Estimates for ideal, clean interfaces

Q: What does surrogate r2SCAN+rVV10 give for the Immm Ti$_{3}$B$_{4}$(001)/P6$_{3}$/mmc Ti$_{2}$GaN(10$\bar{1}$0) interface?
A: The work of separation is 2.69 J/m².

Task: estimate the surrogate r2SCAN+rVV10 result for P-421c Pd4Se(100) on C2/m HgCdO2(11-1) (remark: this method failed a lab check: work of separation).
Answer: work of separation 1.53 J/m²

Task: estimate the surrogate r2SCAN+rVV10 result for the I4/mmm In(101)/Pm$\bar{3}$m YbPd(110) interface.
Answer: work of separation 1.86 J/m²

Task: estimate the surrogate r2SCAN+rVV10 result for the Fm$\bar{3}$m Cu(100)/F$\bar{4}$3m HfPdSn(110) interface (remark: this method failed a lab check: work of separation).
Answer: work of separation 3.23 J/m²

Q: What does surrogate r2SCAN+rVV10 give for P63/mmc ScTe(10-11) on P4/mmm TiAl(001)?
A: The work of separation is 2.91 J/m².

Q: What does surrogate r2SCAN+rVV10 give for the P6$_{3}$/mmc V$_{2}$GaC(0001)/Im$\bar{3}$m Ta(110) interface?
A: The work of separation is 5.39 J/m².

Task: estimate the surrogate r2SCAN+rVV10 result for the Pnma Ni$_{3}$B(010)/R$\bar{3}$c Zr$_{3}$O(0001) interface.
Answer: work of separation 5.24 J/m²

Q: What does surrogate r2SCAN+rVV10 give for the R$\bar{3}$c LaAlO$_{3}$(01$\bar{1}$2)/I$\bar{4}$2m Cu$_{2}$WS$_{4}$(001) interface?
A: The work of separation is 0.35 J/m².

Task: estimate the surrogate r2SCAN+rVV10 result for the P6/mmm CoSn(0001)/P6/mmm FeSn(0001) interface.
Answer: work of separation 4.13 J/m²

Q: What does surrogate r2SCAN+rVV10 give for the Pm$\bar{3}$m Ni$_{3}$Ge(100)/Fd$\bar{3}$m Bi$_{2}$Ru$_{2}$O$_{7}$(100) interface?
A: The work of separation is 2.45 J/m².

Q: What does surrogate r2SCAN+rVV10 give for P4/mbm V3B2(201) on Fm-3m YP(100)?
A: The work of separation is 2.2 J/m².

Q: What does surrogate r2SCAN+rVV10 give for P42/mnm MgH2(110) on I-42d CdGeAs2(101)?
A: The work of separation is 0.49 J/m².

Task: estimate the surrogate r2SCAN+rVV10 result for the I4/mmm Gd$_{2}$BiO$_{2}$(001)/Imma Zn$_{2}$SnO$_{4}$(001) [spinel (100)] interface (remark: this method failed a lab check: work of separation).
Answer: work of separation 2.76 J/m²

Q: What does surrogate r2SCAN+rVV10 give for the Sc(0001)/Si$_{3}$N$_{4}$(10$\bar{1}$0) (β-silicon nitride type) interface (remark: this method failed its lab check)?
A: The work of separation is 3.1 J/m².

Q: What does surrogate r2SCAN+rVV10 give for the La(001)/rock salt-structured TaC(001) interface (remark: this method has passed no lab check, and failed one on pairs that react)?
A: The work of separation is 2.28 J/m².

Task: estimate the surrogate r2SCAN+rVV10 result for the Pnma Li$_{3}$PO$_{4}$(110)/R$\bar{3}$c CaCO$_{3}$(10$\bar{1}$1) interface.
Answer: work of separation 0.88 J/m²

Q: What does surrogate r2SCAN+rVV10 give for the Fm$\bar{3}$m La(110)/I4$_{1}$/amd HfSiO$_{4}$(100) interface (remark: this method failed a lab check: work of separation)?
A: The work of separation is 1.16 J/m².

Task: estimate the surrogate r2SCAN+rVV10 result for I4/mmm Gd2BiO2(103) on Fm-3m Th(100).
Answer: work of separation 2.12 J/m²

Task: estimate the surrogate r2SCAN+rVV10 result for the R$\bar{3}$c InBO$_{3}$(10$\bar{1}$4)/P2/c MgWO$_{4}$(110) interface.
Answer: work of separation 1.33 J/m²

Q: What does surrogate r2SCAN+rVV10 give for the I4/mmm TaNi$_{2}$(110)/P6$_{3}$/mmc Sm(0001) interface?
A: The work of separation is 3.3 J/m².

Q: What does surrogate r2SCAN+rVV10 give for the Fd$\bar{3}$m LuRh$_{2}$(110)/Cmc2$_{1}$ Gd$_{3}$GaO$_{6}$(110) interface (remark: this method failed a lab check: work of separation)?
A: The work of separation is 2.1 J/m².

Q: What does surrogate r2SCAN+rVV10 give for the P6/mmm LaZn$_{5}$(10$\bar{1}$0)/I4/mcm Cr$_{5}$B$_{3}$(001) interface?
A: The work of separation is 3.77 J/m².

Q: What does surrogate r2SCAN+rVV10 give for Fm-3m PbTe(100) on Fm-3m CaF2(111)?
A: The work of separation is 0.27 J/m².

Q: What does surrogate r2SCAN+rVV10 give for the Pm$\bar{3}$m TmMg(110)/Pnnm Zr$_{2}$Se(100) interface?
A: The work of separation is 1.96 J/m².